formula; space group; system; method; remark; result
PdS₆SnSr₂; P2₁/c; -; ML-r2SCAN meta-GGA; -; hole mass 1.2 m_e
amorphous Ge46Cr38Bi16 oxide; -; -; ML-r2SCAN+rVV10; a learned potential made the glass; Young's modulus 49 GPa
As₁₀BaLaW₄; C2; -; ML-r2SCAN+rVV10; -; shear modulus 49 GPa
Pd13Sn9; P3121; -; ML-r2SCAN meta-GGA; -; plasma frequency 3.2 eV
K2Ca2WO6; C2/m; -; ML-r2SCAN meta-GGA; -; energy of formation -2.6 eV/atom
BrF₆Na; C2/m; -; ML-r2SCAN+rVV10; -; hole mass 5 m_e
HfNiO₁₂W₃; R3̄; -; ML-DFT (PBEsol); -; predicted band gap 2.4 eV
Ce(001) on a ZrC(001) substrate; -; -; ML-r2SCAN+rVV10; this method failed a lab check; work of separation 2.4 J/m²
AlCu₃SnZr; Amm2; -; ML-r2SCAN meta-GGA; -; predicted band gap 0.0 eV
amorphous As₄₀S₄₃Sb₁₇; -; -; ML-r2SCAN+D3; a learned potential made the glass; formation energy 0.0 eV/atom
Si(111)/Au₂Ga interface; -; -; ML-r2SCAN with HSE06 band edges; this method failed a lab check; electron barrier 0.8 eV
largely disordered MoNi gate on amorphous HfO₂, interfacial oxygen 4.5 nm⁻²; -; -; ML-r2SCAN meta-GGA; "a learned potential made the glass; this method failed a lab check"; effective work function 4.7 eV
GaSb(001)/Nb interface; -; -; ML-r2SCAN meta-GGA; -; interface energy 0.5 J/m²
Al(111) on Na2O(110) (antifluorite structure); -; -; ML-r2SCAN+rVV10 with HSE06 band edges; -; electron barrier 0.0 eV
LaRbS₂; R3̄m; -; ML-r2SCAN and r2SCAN+rVV10; -; electronic permittivity 4.3
SiSrW₃; Pmma; -; ML-r2SCAN meta-GGA; -; energy of formation -0.1 eV/atom
Al₉Ce₂Rh₃; Cmcm; -; ML-HSE06 hybrid DFT; -; predicted band gap 0.0 eV
GeIn₅; Cmmm; (110) surface; an ML model of the study of adsorption in HSE06+D4 (starting from r2SCAN's structures); -; adsorption energy of CO by HSE06+D4 -0.2 eV
FeO(OH)·H₂O; Cmc2₁; (010) surface, from the bulk band edges; ML-HSE06 hybrid DFT; -; ionization energy 6.6 eV
Pd on ZnO(000-1); -; -; ML-r2SCAN meta-GGA; -; interface energy 1.4 J/m²
Bi₂ILaO₄; P4/mmm; -; ML-r2SCAN meta-GGA; without LO-TO splitting; top optical phonon 504 cm-1
NiSi₂(111)/single-layer WSe₂ junction; -; -; ML-r2SCAN+rVV10 with HSE06 band edges; this method failed a lab check; electron barrier 0.9 eV
In₂Ni₆Ru; P6̄2m; -; ML-r2SCAN meta-GGA; -; shear modulus 56 GPa
L12 HfIr₃(110)/orthorhombic Sr₂PdO₃(001) interface; -; -; ML-r2SCAN+rVV10 with HSE06 band edges; this method failed a lab check; electron barrier 0.4 eV
crystalline MoTi gate on amorphous Al₂O₃, interfacial oxygen 4.5 nm⁻²; -; -; ML-r2SCAN meta-GGA; "a learned potential made the glass; this method failed a lab check"; effective work function 4.1 eV
GeO₆Os₂; P1̄; -; ML-r2SCAN meta-GGA; -; predicted band gap 0.0 eV
rock-salt ThSe(100) on Pd₃N₄(0001) [R3̄m]; -; -; ML-r2SCAN+rVV10; this method failed a lab check; work of separation 3.3 J/m²
Sr(001) on a β-gallia-type Al₂O₃(100) substrate; -; -; ML-r2SCAN+rVV10; this method failed a lab check; work of separation 0.5 J/m²
amorphous Sb₁₁Si₇Te₈₂; -; -; an ML model of a learned potential; -; density 5.6 g/cm³
BaCr₂Pb₂S₉Sn; P2₁/c; Fᵢ center; an ML model of the study of a defect (r2SCAN+rVV10, against HSE06's band edges); further charges may be stable; defect's formation energy in mid-gap, under the growth that favours it 1.1 eV
B₆O₁₈Sr₇Th; R3̄; Va_O center, at the allowed chemical potentials that minimize its formation energy; ML-r2SCAN with HSE06 band edges; further charges may be stable; formation energy with Fermi level in mid gap 1.2 eV
6H-perovskite Ba₃Ir₂NiO₉; -; (112̄1) surface; ML-r2SCAN meta-GGA; -; adsorption energy of CO by r2SCAN -1.6 eV